CuNbO4 (space group P-1), at 300 K
functional: ML-DFT-r2SCAN
four phonon percent of heat carrying phonons scattering: 6.2

GaMnY7Se2S3 (space group Pmmm)
functional: ML-DFT-r2SCAN
elastic constant (C33): 128 GPa

Sn6AgZnTa8Na8 (space group R-3)
functional: ML-DFT-r2SCAN
hydrostatic bulk modulus: 42 GPa

MnB6N2H4Cl2 (space group Pmc21)
functional: ML-r²SCAN+rVV10
vibrational free energy (1000 K): -38 meV/atom